Predictions of a model fitted to DFT for real and hypothetical materials.

| Crystal | Symmetry | Functional | Result |
|---|---|---|---|
| HfNi<sub>2</sub>Si<sub>2</sub>/diamond(001) | - | ML-r²SCAN | interface energy 3.89 J/m² |
| CrLiF<sub>6</sub> | No. 2 | ML-r²SCAN+U | hole mass 11.2 m_e |